Surrogate-model predictions

At the ML-HSE06 level, the Sr-Mn pair (Sr(Hf)–Mn(Hf)) in ferroelectric orthorhombic HfO2 shows a binding energy (positive if they attract) (Fermi level at the host's own trapped hole's level) of -0.59 eV.